(100) cubic Nb$_{3}$HfC$_{3}$ surface (I4$_{1}$32) by ML-r²SCAN → E$_{vac}$ − E$_{F}$ 3.77 eV
(11$\bar{2}$0) rhombohedral Al$_{2}$CuNb surface (R$\bar{3}$c) by ML-r²SCAN → E$_{vac}$ − E$_{F}$ 4.46 eV